intermetallic Ti2NbMn3 [P-1, triclinic] by ML-r2SCAN -> reflectivity for light of wavelength 633 nm 57.3 %
Rh2ZnF5 [P-1] by ML-r2SCAN -> reflectivity for light of wavelength 633 nm 27.7 %
La2Y2ScGa2FeO2 [P4/nmm] by ML-r2SCAN -> reflectivity for light of wavelength 633 nm 49.4 %
intermetallic La5Sn3 [P6_3/mcm, hexagonal] by ML-r2SCAN -> reflectivity for light of wavelength 633 nm 49.4 %
intermetallic Hf6NbZn [R-3m, rhombohedral] by ML-r2SCAN -> reflectivity for light of wavelength 633 nm 57.5 %
CeYFeCuGe6 [I4mm, tetragonal] by ML-r2SCAN -> reflectivity for light of wavelength 633 nm 59.5 %
CaRh4Bi12 [P4/mmm] by ML-r2SCAN -> reflectivity for light of wavelength 633 nm 61.3 %
SrLa6In8Pd3 [Pc] by ML-r2SCAN -> reflectivity for light of wavelength 633 nm 57.1 %
Ba2Ta18Fe4Ru7 [Fd-3m] by ML-r2SCAN -> reflectivity for light of wavelength 633 nm 57.5 %
intermetallic YbAu [Pnma, orthorhombic] by ML-r2SCAN -> reflectivity for light of wavelength 633 nm 65.1 %
intermetallic ThRhIn [P-62m, hexagonal] by ML-r2SCAN -> reflectivity for light of wavelength 633 nm 51.2 %
intermetallic Sr2ScGa4Au [P2/m, monoclinic] by ML-r2SCAN -> reflectivity for light of wavelength 633 nm 55.7 %
La3Ce7Ta3Re3N22 [P21/c] by ML-r2SCAN -> reflectivity for light of wavelength 633 nm 33.9 %
intermetallic Ni2PdGa8 [P4/mmm, tetragonal] by ML-r2SCAN -> reflectivity for light of wavelength 633 nm 65.5 %
intermetallic TaIr7 [P4/mmm, tetragonal] by ML-r2SCAN -> reflectivity for light of wavelength 633 nm 64.4 %
HgInP2 [I-42m] by ML-r2SCAN+rVV10 -> reflectivity for light of wavelength 633 nm 24.7 %